# Approximate values from a learned model for real and hypothetical materials (not simulated directly)

1. CdCu$_2$Si$_2$O$_7$ (Pnma): ML-r2SCAN meta-GGA C$_{44}$ 44.3 GPa
2. CaAuCd3 (I4mm): ML-r2SCAN meta-GGA C$_{44}$ 18.3 GPa